Output of a DFT surrogate for real and hypothetical materials

Q: What does ML-r2SCAN+rVV10 give for bilayer YSe3 (remark: this method failed a lab check)?
A: The work of adhesion is 0.372 J m-2.

Q: What does ML-r2SCAN+rVV10 give for bilayer WCu2Se4 (remark: this method failed a lab check)?
A: The work of adhesion is 0.311 J m-2.

Q: What does ML-r2SCAN+rVV10 give for bilayer SbS2 (remark: this method failed a lab check)?
A: The work of adhesion is 0.318 J m-2.

Task: estimate the ML-r2SCAN+rVV10 result for bilayer Pb2Bi2S5 (remark: this method failed a lab check).
Answer: work of adhesion 0.286 J m-2

Q: What does ML-r2SCAN+rVV10 give for bilayer Ta2PdTe6 (remark: this method failed a lab check)?
A: The work of adhesion is 0.352 J m-2.

Q: What does ML-r2SCAN+rVV10 give for bilayer Nb3SiTe6 (remark: this method failed a lab check)?
A: The work of adhesion is 0.360 J m-2.

Task: estimate the ML-r2SCAN+rVV10 result for bilayer PtBr4 (remark: this method failed a lab check).
Answer: work of adhesion 0.235 J m-2

Q: What does ML-r2SCAN+rVV10 give for bilayer AcS3 (remark: this method failed a lab check)?
A: The work of adhesion is 0.304 J m-2.